Estimates for ideal, clean interfaces

## Fm-3m DyH2(111) on Imm2 Cu2SnTe3(101)
ML-predicted r²SCAN+rVV10 results
interface separation energy: 1.21 J/m2

## film of MoB(001) (I4$_{1}$/amd) on ScRh$_{3}$(110) (Pm$\bar{3}$m)
ML-predicted r²SCAN+rVV10 results
interface separation energy: 4.76 J/m2

## film of PbTe(111) (Fm$\bar{3}$m) on RbTbS$_{2}$(10$\bar{1}$4) (R$\bar{3}$m)
ML-predicted r²SCAN+rVV10 results
interface separation energy: 0.42 J/m2

## I4/mmm TiH2(101) on R-3m CuInO2(11-20)
ML-predicted r²SCAN+rVV10 results
remark: this method failed a lab check: work of separation
interface separation energy: 1.81 J/m2